Estimated by a model fitted to DFT

ML-r²SCAN+rVV10 predicts that Fdd2 Ba3P4(110) on Pbcn Rh2S3(100) has an interfacial work of separation of 1.23 J m⁻².